Zr₅Si₃ (101̄1)/Bi₂GeO₅ (100) junction
functional: ML-r²SCAN+rVV10
remark: this method failed a lab check
W_sep: 3.6 J/m^2

Zr (0001)/LaAsTe (101) junction
functional: ML-r²SCAN+rVV10
remark: this method failed a lab check
W_sep: 2.0 J/m^2

C2/c BeP2(110) on P4mm BaTiO3(100)
functional: ML-r²SCAN+rVV10
remark: this method failed a lab check
W_sep: 1.2 J/m^2

LaTaO₄ (100)/Sr₂Ta₂O₇ (010) junction
functional: ML-r²SCAN+rVV10
remark: this method failed a lab check
W_sep: 1.2 J/m^2

Fe₃Al (100)/Bi₂Al₄O₉ (100) junction
functional: ML-r²SCAN+rVV10
remark: this method failed a lab check
W_sep: 1.6 J/m^2

Pt₃Ge₂ (001)/CaAl₄O₇ (110) junction
functional: ML-r²SCAN+rVV10
remark: this method failed a lab check
W_sep: 1.5 J/m^2

Ho₂O₃ (110)/cubic CdS (110) junction
functional: ML-r²SCAN+rVV10
remark: this method failed a lab check
W_sep: 0.8 J/m^2

PtSb (101̄0)/cubic ZrO₂ (110) junction
functional: ML-r²SCAN+rVV10
remark: this method failed a lab check
W_sep: 0.7 J/m^2

Pbcn W2C(101) on Pm-3n Nb3Ge(111), fit 2
functional: ML-r²SCAN+rVV10
remark: this method failed a lab check
W_sep: 5.2 J/m^2

Pd₂Si (101̄0)/TiTe₂ (0001) junction
functional: ML-r²SCAN+rVV10
remark: this method failed a lab check
W_sep: 1.0 J/m^2

Ta₂C (011̄1)/Sc₃InN (100) junction
functional: ML-r²SCAN+rVV10
remark: this method failed a lab check
W_sep: 3.1 J/m^2

CuCrO₂ (011̄2)/BeTe (110) junction
functional: ML-r²SCAN+rVV10
remark: this method failed a lab check
W_sep: 0.6 J/m^2

Fe (110)/GaPO₄ (101̄2) junction, coincidence cell 3
functional: ML-r²SCAN+rVV10
remark: this method failed a lab check
W_sep: 2.1 J/m^2

Cd (0001)/tetragonal ZrO₂ (100) junction
functional: ML-r²SCAN+rVV10
remark: this method failed a lab check
W_sep: 0.7 J/m^2

Pm-3m ScPd3(111) on P63/mmc Li3As(0001)
functional: ML-r²SCAN+rVV10
remark: this method failed a lab check
W_sep: 1.4 J/m^2

Ta₂Ni (101)/AlN (0001)A junction, coincidence cell 3
functional: ML-r²SCAN+rVV10
remark: this method failed a lab check
W_sep: 4.3 J/m^2